Estimates from a network trained on simulations.

ML-HSE06 gives the (11-23) surface plane of francium tin antimonide FrSnSb (P63mc, #186) (from the bulk band edges) an ionisation energy of 3.04 eV.
ML-HSE06 predicts that the (01-11) surface of PbAg2GeS4 (P3221) (from the bulk band edges) has an ionisation energy of 6.07 eV.